| compound | symmetry | system | functional | ionization potential [eV] |
|---|---|---|---|---|
| (001)-oriented Cs2TaF7 surface | P1 | - | ML-DFT-r2SCAN | 8.09 |
| (001)-oriented stannite Cu2CdGeS4 surface | - | - | ML-DFT-r2SCAN | 5.12 |
| (100)-oriented Sn4GePI surface | Fdd2 | - | ML-DFT-r2SCAN | 4.69 |
| (010)-oriented SrY2SnTe4Se2 surface | Pna2_1 | - | ML-r2SCAN+rVV10 | 5.16 |
| Ta3Co3GaSiAs | C222 | (011) surface | ML-DFT-r2SCAN | 4.35 |
| (110)-oriented SrBiO2Br surface | Cmcm | - | ML-r2SCAN+rVV10 | 5.44 |
| (001)-oriented Be4SiP4 surface | P-42m | - | ML-r2SCAN+D4 | 5.02 |
| (001)-oriented BiAgPtS3 surface | P2_12_12_1 | - | ML-r2SCAN+rVV10 | 5.28 |
| (111)-oriented BiIS surface | P4_2/ncm | - | ML-r2SCAN+rVV10 | 6.07 |
| (010)-oriented BiSc3Te6 surface | Cm | - | ML-r2SCAN+rVV10 | 5.24 |
| (100)-oriented Ni4La6O13 surface | I-43m | - | ML-DFT-r2SCAN | 3.53 |
| (11-1)-oriented ordered Sc0.2Ga0.8N surface | P2/m | - | ML-DFT-r2SCAN | 5.04 |